Source of all values: a machine-learned model estimating the named method's output, not calculations or measurements. Some random noise has been added.

Modelling the Zn_i defect and a single Na interstitial on neighbouring sites in silicon with estimated HSE06, one finds that the binding energy (drop in energy from two distant neutral defects to one neutral pair) is 0.9 eV.
System: the 1NN complex of Na at an interstitial site with a single F interstitial in germanium; functional: estimated HSE06; pair stabilization energy (energy saved by combining two neutral defects into a neutral complex): 1.15 eV.
Method: estimated HSE06; property: neutral-pair binding energy (positive when the pair is more stable than its separate neutral parts); structure: the Ni-on-Si substitution adjacent to a single Ga atom replacing Si in SiGe; value: about 0.63 eV.
Modelling a defect pair in SiGe, ordered as zinc blende (the real alloy is random) with the H-on-Si substitution next to P substituting for Ge with estimated HSE06, one finds that the binding energy (drop in energy from two distant neutral defects to one neutral pair) is 1.9 eV.
For a defect pair in Si with an extra Na atom between lattice sites next to substitutional Sc, the pair binding energy (energy of the isolated neutral defects minus that of the neutral pair) at the estimated HSE06 level of theory is 2.04 eV.
Density functional theory with estimated HSE06 puts the pair stabilization energy (energy saved by combining two neutral defects into a neutral complex) for one Na atom in place of a host Si atom immediately neighbouring S at an interstitial site in silicon at 3.1 eV.
The predicted sequential binding energy (energy with which the preformed neutral cluster holds one further neutral interstitial) for an interstitial Mo atom attached to the S2V cluster in germanium, using estimated HSE06, is 2.2 eV.
The total association energy (energy released when the vacancy and all dopants come together, all species neutral) for the dopant-decorated vacancy SbNV in Ge (Fd-3m), according to estimated HSE06, is 3.2 eV.
